Rough figures, taken from calculations and perturbed at random

* bixbyite scandium(III) oxide, migration of the In interstitial, triply positive: approximate DFT-r2SCAN migration barrier in all three dimensions 1.95 eV
* hexagonal La2O3 [P-3m1], Si on La's site next to Sr on La's site: approximate DFT-HSE06 (remark: the host may rearrange around Si_La–Sr_La(+2); the host may rearrange around Sr_La(+1)) association energy (positive = bound) for ($\mathrm{Si_{La}}$–$\mathrm{Sr_{La}}$)$^{••}$ formed from $\mathrm{Si_{La}}^{•}$ + $\mathrm{Sr_{La}}^{•}$ 0.38 eV
* rhombohedral perovskite lanthanum aluminum oxide, H–vacancy complex ($\mathrm{H_{i}}$–$\mathrm{V_{O}}$): approximate DFT-HSE06 (remark: the atom fills the vacancy) association energy (positive = bound) for ($\mathrm{V_{O}}$–$\mathrm{H_{i}}$)$^{•}$ formed from $\mathrm{V_{O}}^{×}$ + $\mathrm{H_{i}}^{•}$ 3.66 eV
* monoclinic HfO2 [P21/c], Sn on Hf's site next to interstitial N: approximate DFT-HSE06 donor level (0/+) above E$_v$ 1.88 eV
* θ-aluminium oxide, migration of the P interstitial, singly negative: approximate DFT-HSE06 (remark: The lowest form's or the saddle's largest moves, in the smaller cell and then in HSE06, add up to over 0.8 Å, so HSE06's value is less sure) migration energy barrier along the [0 1 0] direction 1.07 eV
* alpha-quartz SiO2 [P3221], Ga on Si's site next to P on Si's site: approximate DFT-HSE06 association energy (positive = bound) for ($\mathrm{Ga_{Si}}$–$\mathrm{P_{Si}}$)$^{×}$ formed from $\mathrm{Ga_{Si}}$′ + $\mathrm{P_{Si}}^{•}$ 0.96 eV
* 4H-silicon carbide, S–B complex (SC–BSi): approximate DFT-HSE06 association energy (positive = bound) for ($\mathrm{B_{Si}}$–$\mathrm{S_{C}}$)$^{×}$ formed from $\mathrm{B_{Si}}$′ + $\mathrm{S_{C}}^{•}$ 1.75 eV
* wurtzite GaN [P63mc], B on Ga's site next to Li on Ga's site: approximate DFT-HSE06 association energy (positive = bound) for ($\mathrm{B_{Ga}}$–$\mathrm{Li_{Ga}}$)′′ formed from $\mathrm{B_{Ga}}^{×}$ + $\mathrm{Li_{Ga}}$′′ 0.14 eV
* monoclinic ZrO2 [P21/c], Hf on Zr's site next to a vacancy of O: approximate DFT-HSE06 association energy (positive = bound) for ($\mathrm{Hf_{Zr}}$–$\mathrm{V_{O}}$)$^{••}$ formed from $\mathrm{Hf_{Zr}}^{×}$ + $\mathrm{V_{O}}^{••}$ 0.23 eV
* zinc blende aluminum arsenide, Si–C complex (SiAl–CAs): approximate DFT-HSE06 association energy (positive = bound) for n-type limit, E$_F$ = E$_c$ 0.5 eV
* β-silicon nitride, H–Ge complex ($\mathrm{H_{i}}$–$\mathrm{Ge_{Si}}$): approximate DFT-HSE06 (remark: some electrons of Ge_Si–H_i(-3) may be the host's own) association energy (positive = bound) for ($\mathrm{Ge_{Si}}$–$\mathrm{H_{i}}$)′′′ formed from $\mathrm{Ge_{Si}}$′′ + $\mathrm{H_{i}}$′ -0.91 eV
* ordered Hf$_{0.5}$Zr$_{0.5}$O$_2$ [Pc], Si–La complex (SiHf–LaZr), alloy with ordered site occupancy: approximate DFT-HSE06 (remark: some electrons of Si_Hf(-2) may be the host's own) association energy (positive = bound) for n-type limit, E$_F$ = E$_c$ -0.2 eV
* β-gallia, Mg–Ca complex (MgGa–CaGa): approximate DFT-HSE06 double acceptor level (2-/-) above E$_v$ 1.12 eV
* α-quartz germanium oxide, Y–Al complex (YGe–AlGe): approximate DFT-HSE06 (remark: Al_Ge–Y_Ge can rearrange into a lower defect; Y_Ge can rearrange into a lower defect) association energy (positive = bound) for ($\mathrm{Al_{Ge}}$–$\mathrm{Y_{Ge}}$)$^{×}$ formed from $\mathrm{Al_{Ge}}^{×}$ + $\mathrm{Y_{Ge}}^{×}$ 1.79 eV
* cubic yttrium(III) oxide [Ia-3], Al at the Y position (AlY): approximate DFT-HSE06 donor level (0/+) below E$_c$ 5.05 eV
* diamond cubic silicon, Na–Sn complex ($\mathrm{Na_{i}}$–$\mathrm{Sn_{Si}}$): approximate DFT-HSE06 association energy (positive = bound) for neutral defects 0 eV